ML-r²SCAN+rVV10 gives BiHf₇Si₇O₂₇(BO₃)(O₂) (Pm) an E_form of -3.21 eV atom⁻¹.
an ML model of a learned potential gives amorphous Y58Ge42 oxynitride with 36% N a ρ of 4.81 g/cm^3.
ML-r2SCAN predicts that La3YAl (C2/m) has an intraband plasma frequency of 2.29 eV.
ML-r2SCAN gives spinel-type HgAl₂Se₄ (remark: without LO-TO splitting) a highest-frequency Γ mode without LO–TO splitting of 351 cm⁻¹.
ML-r2SCAN predicts that Na₂GeAs₄ (113̄) (P2₁/c) has an ionization energy of 4.19 eV.
ML-HSE06 gives Mg₃AlSbO₇ (I4mm) a predicted band gap of 3.51 eV.
ML-r²SCAN+rVV10 predicts that Sr₅As₂O₂ (Ima2) has a hole effective mass of 0.84 m_0.
an ML model of the study of a defect (r²SCAN, against HSE06's band edges) predicts that an Ir substitutional on vanadium in lanthanum orthovanadate (LaVO₄) (I4₁/amd) (remark: further charges may be stable) has a formation energy of the defect with the Fermi level at mid-gap, under growth conditions that favour it of 1.62 eV.
ML-r2SCAN gives amorphous Zn61Si21In18 oxide (remark: a learned potential made the glass) a static k value of 11.2.
ML-r²SCAN with HSE06 band edges predicts that a film of BaGe₆ on Si (001) (remark: this method failed a lab check) has an electron barrier height of 0.55 eV.
ML-r2SCAN gives CaMo₃Se₄ (P1̄) a hole effective mass of 1.57 m_0.
ML-r2SCAN predicts that CuTa₈C₄S₈ (R3̄m) has a shear modulus of 51 GPa.
ML-r2SCAN predicts that ZrTaN (010) (Pmn2₁) has a specific surface energy of 2.59 J/m^2.
ML-r²SCAN+rVV10 predicts that a-ZrO₂–Al₂O₃–TiO₂–SrO (51.5 mol% ZrO₂, 17 mol% Al₂O₃, 26.9 mol% TiO₂, 4.7 mol% SrO) (remark: a learned potential made the glass) has a formation energy per atom of -3.46 eV atom⁻¹.
ML-r2SCAN predicts that BCo₃ (111) (Pm3̄m) has an adsorption energy E_ads of H at the r2SCAN level of -0.63 eV.
ML-r²SCAN+rVV10 with HSE06 band edges gives orthorhombic Si₂N₂O (010) covered by cubic TiN (100) (remark: this method failed a lab check) an electron barrier height of 3.82 eV.